Machine-learning estimates, not calculations

## theta-aluminum oxide, Mg–Mg complex (Mg_Al–Mg_Al)
ML-predicted HSE06 results
binding energy for neutral defects (positive means attraction): 0.42 eV

## tetragonal SrTiO3 (I4/mcm), Be on Sr's site next to Ge on Ti's site
surrogate HSE06 results
binding energy for Be_Sr[0] + Ge_Ti[0] → (Be_Sr-Ge_Ti)[0] (positive means attraction): -0.04 eV

## wurtzite aluminum nitride (P6₃mc), Pd diffusing interstitially, singly positive
ML-predicted r²SCAN results
migration barrier: 1 eV

## periclase (magnesia), S–Y complex (S_O–Y_Mg)
ML-estimated HSE06 results
remark: shallow levels aren't counted
(0/-1) acceptor level above the valence band: 6.42 eV